Estimated by a model fitted to DFT

At the ML-predicted HSE06 level, a nearest-neighbor pair of a missing Hf atom and a Hf vacancy in HfO2 (space group Pca21) shows a binding energy for all-neutral constituents of 1.51 eV.